Mg₃Al₉In₁₂Ga₈ [C2/m, monoclinic] by ML-r2SCAN, quasi-harmonic to first order => r2SCAN-calculated average linear thermal expansivity at T = 300 K 21.0 ppm/°C
VNi₂Ga in contact with Ga₂AsSb (001) by ML-r2SCAN with HSE06 band edges (remark: this method failed a lab check) => Schottky barrier Φn 0.03 eV
1L GaTe supported on TiN (100) by ML-r2SCAN+rVV10 with HSE06 band edges (remark: this method failed a lab check) => Schottky barrier Φn 0.18 eV
amorphous aluminum germanium lanthanum oxide (Ge/(Al+Ge+La) = 0.33, La/(Al+Ge+La) = 0.22) by ML-r²SCAN (remark: a learned potential made the glass) => ΔEf -2.93 eV atom⁻¹
ordered CaMg₁.₅Cd₀.₅Te₂Se [P1̄, triclinic] by ML-HSE06, on the structure from r2SCAN+rVV10 => ion-clamped dielectric constant from the HSE06 hybrid functional 5.90
KCuSi₁₀O₂₁ [P2/c, monoclinic], (001) face by ML-r2SCAN+rVV10 => surface energy γ 0.64 J m-2
Ba2AgMgCl8 [P-1] by ML-r²SCAN => bulk modulus B0 24.0 GPa
Ba₂Ga₂SiO₇ [P2₁, monoclinic] by ML-GW (G₀W₀@r2SCAN) => predicted energy gap 6.31 eV
Pt₃Sn (111)–LiYF₄ (112) (scheelite type) interface by ML-r2SCAN+rVV10 with HSE06 band edges => Schottky barrier Φn 4.71 eV
MnAg₆Te₄PdSe₁₂ [P2/m, monoclinic] by ML-r2SCAN+rVV10 => bulk modulus B0 52 GPa
1L ZrS₂ supported on Mo (110) by ML-r2SCAN+rVV10 with HSE06 band edges (remark: this method failed a lab check) => Schottky barrier Φn 0.55 eV
LaMn₂Ge₂ [I4/mmm, tetragonal], (001) face by ML-r²SCAN => WF 2.37 eV